| Formula | Symmetry | Method | Electron band mass [mₑ] |
|---|---|---|---|
| monoclinic C₈H₈CdN₄S₂ | C2/c | ML-r2SCAN+rVV10 | 3.9 |
| triclinic C₁₁H₁₉Cl₂NO₃RuS₂ | P1̄ | ML-r2SCAN+rVV10 | 9.1 |